Ba3Ge4Te [#161] | ML-r²SCAN+rVV10 | estimated band gap Eg 1.24 eV
SnTa2Te4 [#166] | ML-optB86b-vdW | estimated band gap Eg 0.00 eV
YIn(BO3)2 [#148], oxygen vacancy diffusion, ion charge: -2, path: the easiest | ML-r²SCAN on a learned potential's paths | E_mig 0.94 eV
ML WS2 contacted by Ag (110) | ML-r²SCAN+rVV10 with HSE06 band edges (remark: this method failed a lab check) | n-type SBH 0.39 eV
tetragonal NbP (001)/monoclinic ScAl3N4 (010) [wurtzite (11-20)] | ML-r²SCAN+rVV10 with HSE06 band edges (remark: this method failed a lab check) | n-type SBH 2.12 eV
Li3SbO4 [#13], substitutional sulfur impurity at the antimony site (S_Sb) | ML-r²SCAN with HSE06 band edges (remark: further charges may be stable) | (0/-) thermodynamic transition level above the valence band edge 3.50 eV
CdP2 [I4122], (100) surface, from the bulk band edges | ML-r²SCAN+rVV10 | E_vac − E_VBM 4.97 eV
VRhGe3 [#63] | ML-DFT (r2SCAN) | plasma frequency 2.13 eV
ZnV2O6 [#38], substitutional silicon impurity at the vanadium site (Si_V) | ML-DD-RSH-CAM (remark: further charges may be stable) | (0/-) thermodynamic transition level above the valence band edge 2.68 eV
amorphous Al41Zr41Si18 oxide | ML-DFT (r2SCAN) (remark: a learned potential made the glass) | εs 12.8
Mg6MnS8 [#225], substitutional nickel impurity at the magnesium site (Ni_Mg) | ML-hybrid DFT (HSE06) (remark: further charges may be stable) | (+/0) thermodynamic transition level above the valence band edge 0.27 eV
a-As–Se–S (19 at.% As, 65 at.% Se and 16 at.% S) | ML-DFT (r2SCAN) (remark: a learned potential made the glass) | εs 8.6